Approximate values from a learned model for possibly hypothetical materials.

Calculations on TiTaO4 in I4_1md, No. 109 with ML-r2SCAN+U yield a direction-averaged coefficient of linear thermal expansion (CLTE) at room temperature of 3.5 ×10⁻⁶ K⁻¹.

With ML-r2SCAN with HSE06 band edges, we obtain for a zinc-on-gallium substitution (ZnGa) in ordered Al0.125Ga0.875Sb in F-43m, No. 216 (remark: further charges may be stable) a (0/1-) CTL above the VBM of 0.00 eV.

Calculations on the junction between calcium zirconate and CaZr0.5Sn0.5O3, pseudomorphic on SrTiO3(001) with an ML model of a dielectric-dependent hybrid + spin-orbit coupling (remark: this method failed a lab check) yield a valence band discontinuity ΔEv (positive if higher in CaZrO3) of 0.28 eV.

With ML-r2SCAN0, we obtain for scandium niobate (ScNbO4) in C2/m, No. 12 a static k value of 16.3.